| Compound | Symmetry | System | Method | Remark | Result |
|---|---|---|---|---|---|
| Ir(110)–monolayer MoSSe (S side down) interface | - | - | ML-r2SCAN+rVV10 | - | energy per unit area to separate the interface into unrelaxed slabs 1.9 J m-2 |
| Rb2PtCl6(111)/InTe(100) | - | - | ML-r2SCAN+rVV10 | this method failed a lab check | work per unit area to separate the interface into two free surfaces 0.3 J m-2 |
| NbInBa2O6 | #99 | temperature: 300 | ML-r²SCAN | - | isotopically pure average lattice thermal conductivity at room temperature (r2SCAN, BTE) 5 W/m-K |
| Ti3Ga6Ag16Pd3 | I-43m | (100) surface | an ML model of the study of adsorption in HSE06 (starting from r2SCAN's structures) | - | H adsorption energy (HSE06) -0.3 eV |
| AgNi9 | #83 | (110)-oriented surface | ML-r²SCAN | - | vacuum work function 4.4 eV |
| Os3In4Al2O15 | #2 | (1-11)-oriented surface | ML-r²SCAN | - | surface energy 1.4 J m-2 |
| Sc5Si3/Si(110) interface, with interfacial C | - | - | ML-r²SCAN | - | specific interfacial energy 0.6 J m-2 |
| Cs6Ga2O8(O2) | I4/m | temperature: 300 | ML-r²SCAN | - | isotopically pure average lattice thermal conductivity at room temperature (r2SCAN, BTE) 0.8 W/m-K |
| Ba8V7O22 | C2/m | - | ML-r2SCAN+U+rVV10 | - | predicted bandgap energy 0.6 eV |
| GaAs1−xSbx (x = 0.8125)/In0.1875Al0.8125As0.3125Sb0.6875 heterostructure, (001) orientation, at the in-plane lattice constant of InP | - | - | ML-HSE06+SOC | this method failed a lab check | valence band step from In0.1875Al0.8125As0.3125Sb0.6875 to GaAs0.1875Sb0.8125 0.4 eV |
| amorphous Ta0.72P0.28 | - | - | ML-r²SCAN | a learned potential made the glass | formation energy -0.4 eV/atom |
| AlInCa | #62 | - | ML-r²SCAN | - | shear modulus G 31 GPa |